Output of a DFT surrogate for possibly hypothetical materials (not first-principles results):

## tetragonal AgMgGaSe3 (I-42d, #122), 300 K
ML-r2SCAN results
lattice component of thermal diffusivity: 0.8 mm²/s

## Ag2CdGeS4 (Pc), Cd on Ag's site
ML-HSE06 results
remark: further charges may be stable
charge-state transition level (0/1+) under the CBM: 0.0 eV

## tetragonal Ni3Zr4Sc (P4/mmm, #123)
ML-r2SCAN results
absolute value of the spin polarization at E_F: 2 %

## monoclinic La3Sr2Cu (C2/m, #12)
ML-r2SCAN results
magnetization: 0.02 T

## Tm6Cu2SnSe3S9 (Cc), at 300 K
ML-r2SCAN results
v_median of heat-carrying phonons: 2.0 km s⁻¹

## triclinic Si4H5N3I2 (P-1, #2)
ML-r²SCAN+rVV10 results
transverse elastic wave velocity v_t: 1.7 km s⁻¹

## trigonal CsCrCa2Cl8 (P-3, #147)
ML-r²SCAN+U+rVV10 results
effective mass of holes in the a–b plane: 6 mₑ

## orthorhombic KDyZnPo3 (Cmcm, #63)
ML-r²SCAN+rVV10 results
transverse contraction ratio: 0.26

## hexagonal PaIn5Ga5Ni2 (P-6m2, #187)
ML-r2SCAN results
Young's modulus: 73 GPa

## tetragonal K2CaZnF6 (P4/mmm, #123)
ML-r2SCAN results
in-plane electron effective mass m*_ab: 0.6 mₑ

## Cmcm ZrGe2(010) on Fm-3m CaO(100)
ML-r²SCAN+rVV10 with HSE06 band edges results
remark: this method failed a lab check
p-type Schottky barrier: 4.0 eV

## trigonal PtMo3Fe8 (P3m1, #156)
ML-r2SCAN results
spin polarization of the current: 2 %

## orthorhombic KTlAl2F8 (Cmc21, #36)
ML-r²SCAN+rVV10 results
energy separation between the two highest valence bands: 0.43 eV

## cubic NiRh3 (Pm-3m, #221), neutral point defect V_Rh, under rhodium-rich conditions
ML-r2SCAN results
change in net magnetisation: -0.5 μB

## rhombohedral NdMo2O5 (R3, #146)
ML-r²SCAN+U and HSE06 results
below-gap reflectance: 0.18

## cubic CuHg (P213, #198)
ML-r2SCAN results
imaginary part of the relative permittivity at 633 nm: 22

## monoclinic Li3Sc4Be4AgTe12 (P21/m, #11)
ML-r²SCAN+rVV10 results
phonon free energy F_ph(200 K): 6 meV per atom

## tetragonal Sc2MgCu2Au2Al (P-4m2, #115)
ML-r2SCAN results
interband imaginary permittivity ε″ at 5 eV: 9

## orthorhombic Na2NiCl4 (Pnma, #62), 300 K
ML-r²SCAN+U results
lattice heat conductivity: 1.2 W m-1 K-1

## CuIrZn2 (P21/m)
ML-r2SCAN results
unscreened plasma energy of the conduction electrons: 5.8 eV

## tetragonal TeCrPt6 (P4/mmm, #123)
ML-r2SCAN results
elastic constant C44: 49 GPa

## trigonal AgCd5 (P321, #150)
ML-r2SCAN results
interband imaginary permittivity ε″ at 0.75 eV: 37

## monoclinic Ca2La2Ga14AgP3 (Cm, #8)
ML-r2SCAN results
average acoustic velocity: 2.8 km s⁻¹

## tetragonal Y8TiV3Fe4Si8 (P-4m2, #115)
ML-r2SCAN results
magnetization: 0.08 T